Properties predicted by machine learning for possibly hypothetical materials (not first-principles results)

We ran ML-r2SCAN on Sr and Mg on each other's sites in trigonal Sr2Mg12Al7 (P-3) (charge: 0) and found that its formation energy of a pair of neighbouring anti-site defects is 0.91 eV.